Estimates for ideal, clean interfaces

1. Au(111)/C(110) (diamond structure) interface: ML-predicted r2SCAN+rVV10 (remark: this method failed its lab check) work of separation 2.02 J/m²
2. Ba(110) on C(0001) (graphite structure): ML-predicted r2SCAN+rVV10 (remark: this method failed its lab check) work of separation 0.65 J/m²
3. hexagonal TaB2(10-11)/tetragonal MoSi2(001) stack: ML-predicted r2SCAN+rVV10 work of separation 2.63 J/m²
4. cubic Cu3TaS4(110)/perovskite YScO3(100) stack: ML-predicted r2SCAN+rVV10 work of separation 1.11 J/m²
5. tetragonal Cr5B3(101)/C15 YRh2(110) stack: ML-predicted r2SCAN+rVV10 work of separation 4.78 J/m²
6. cubic PtSn2(111)/hexagonal CdS(10-10) stack: ML-predicted r2SCAN+rVV10 (remark: this method failed a lab check: work of separation) work of separation 0.64 J/m²
7. monoclinic CuNbO3(110)/rock-salt NaI(100) stack: ML-predicted r2SCAN+rVV10 work of separation 0.56 J/m²
8. Pmc21 AlGaN2(010) [wurtzite (10-10)] on Fm-3m Na2S(110): ML-predicted r2SCAN+rVV10 work of separation 0.88 J/m²
9. cubic Mo3Ga(100)/tetragonal Nb3B2(100) stack: ML-predicted r2SCAN+rVV10 work of separation 5.01 J/m²
10. I4/mmm TiAl3(112) on Cmcm YGe(001): ML-predicted r2SCAN+rVV10 work of separation 1.94 J/m²
11. tetragonal Cs2HgO2(001)/trigonal Te(10-10) stack: ML-predicted r2SCAN+rVV10 work of separation 0.27 J/m²
12. P-3m1 La2O2S(0001) on P4/nmm LiOH(001): ML-predicted r2SCAN+rVV10 work of separation 0.72 J/m²